Values estimated by a neural network for possibly hypothetical materials (not simulated directly)

When the (001) surface of RbLiF2 (C2/c) (from the bulk band edges) is calculated with ML-HSE06, the ionization potential is 8.27 eV.
We ran ML-r2SCAN on the (0001) surface of BaCaNb2Ga2Ge2O14 (P-3) (from the bulk band edges) and found that its ionization potential is 5.84 eV.
When NaAlSe2 (110) (No. 140) (from the bulk band edges) is calculated with ML-r2SCAN+rVV10, the ionization potential is 4.33 eV.
When CuCrC2S6 (130) (No. 14) (from the bulk band edges) is calculated with ML-HSE06, the ionization potential is 6.27 eV.
We ran ML-HSE06 on the (011) surface of Sc(NH3)I3 (P-1) (from the bulk band edges) and found that its ionization potential is 6.46 eV.
When Zn2In2GaAs3Te2 (001) (No. 129) (from the bulk band edges) is calculated with ML-r2SCAN, the ionization potential is 4.93 eV.
We ran ML-HSE06 on Sr2LaTaO6 (20-1) (No. 12) (from the bulk band edges) and found that its ionization potential is 5.20 eV.
When Al4TiO8 (20-1) (No. 12) (from the bulk band edges) is calculated with ML-HSE06, the ionization potential is 10.18 eV.